Formula; Space group; Case; Functional; Result
CaZrO3; Pm-3m; (111) surface; ML-DFT-r2SCAN; IP 5.8 eV
ZrSiO₄(110)/SrCuAs(0001) heterostructure; -; -; ML-r2SCAN+rVV10 with HSE06 band edges; hole barrier from ZrSiO₄ into SrCuAs -5.6 eV
orthorhombic TaCoRh; #62; -; ML-revTPSS; formation energy per atom -0.4 eV/atom
tetragonal Co₃Cu₆Ni₉B₂Pt₂; #111; -; ML-DFT-r2SCAN; predicted bandgap 0.0 eV